| crystal | symmetry | theory | bulk modulus under hydrostatic loading [GPa] |
|---|---|---|---|
| Mg4Be3Zn2O9 | P1 | ML-r²SCAN | 150 |
| BaAl3Fe3PdPt2 | P4/mmm | ML-r²SCAN | 84 |